Surrogate-model predictions

formula; functional; remark; work of separation [J/m2]
NbAs(001)/TiNiSn(110) stack; ML-predicted r2SCAN+rVV10; this method failed a lab check: work of separation; 3.64
hexagonal MoS₂(0001)/InP(111)A stack; ML-predicted r2SCAN+rVV10; -; 0.31
Fd-3m LiZn(111) on Pm-3m VIr3(110); ML-predicted r2SCAN+rVV10; -; 3.76
SrZnO₂(101)/Ca₄Sb₂O(001) stack; ML-predicted r2SCAN+rVV10; -; 1.01
TaN(10-10) (P-62m)/NbIr₃(100) stack; ML-predicted r2SCAN+rVV10; -; 4.62
R-3m RbDyO2(0001) on 4H SiC(0001)A; ML-predicted r2SCAN+rVV10; -; 0.5
MoSi₂(001)/RbHoSe₂(10-14) stack; ML-predicted r2SCAN+rVV10; this method failed a lab check: work of separation; 0.86
AlInP₂(100) [zincblende (110)]/SrHfO₃(001) stack; ML-predicted r2SCAN+rVV10; -; 1.94
CaMoO₄(101)/Sr₂ZnN₂(110) stack; ML-predicted r2SCAN+rVV10; -; 1.28
P-3m1 Ag2F(10-10) on Pca21 CoAsS(120); ML-predicted r2SCAN+rVV10; this method failed a lab check: work of separation; 0.97
YMg(110)/TaSi₂(10-10) stack; ML-predicted r2SCAN+rVV10; -; 2.86
Fm-3m HfN(100) on P21/c Ag2SiS3(001); ML-predicted r2SCAN+rVV10; this method failed a lab check: work of separation; 1.18
film of Na(110) on TaN-terminated Ta₂N(11−21); ML-predicted r2SCAN+rVV10; this method has passed no lab check, and failed one on pairs that react; 1.2
Fm-3m Pt(111) on Fm-3m Rh(100); ML-predicted r2SCAN+rVV10; -; 4.42
Ti₃AlN(110)/Pb(100) stack; ML-predicted r2SCAN+rVV10; -; 2.52
R-3m B(01-12) on P212121 ZnO2H2(101); ML-predicted r2SCAN+rVV10; -; 1.91
Ir(111)/HoHg(111) stack; ML-predicted r2SCAN+rVV10; -; 3.9
NiB(111)/Zr(0001) stack; ML-predicted r2SCAN+rVV10; -; 4.36
Pm-3m LaPd3(111) on Fm-3m K2Te(111); ML-predicted r2SCAN+rVV10; this method failed a lab check: work of separation; 0.86
Zr(10-10)/PdHg(110) stack; ML-predicted r2SCAN+rVV10; -; 3.16
FeAs₂(010)/rhombohedral Ga₂O₃(0001) stack; ML-predicted r2SCAN+rVV10; -; 0.51
Pm-3m Fe4N(111) on I4/mcm Pt3Ge(101); ML-predicted r2SCAN+rVV10; -; 4.36
WN(0001)/GaPO₄(10-10) stack; ML-predicted r2SCAN+rVV10; this method failed a lab check: work of separation; 1.86
Na₂HgO₂(001)/RuAl₂(111) stack; ML-predicted r2SCAN+rVV10; -; 1.6